A fitted model's guesses for known or invented materials (not simulated directly)

When Na$_2$MnSnS$_4$ (sodium manganese tin sulfide) (Pc) is calculated with ML-r2SCAN, the Debye temperature (Θ$_D$) is 218 K.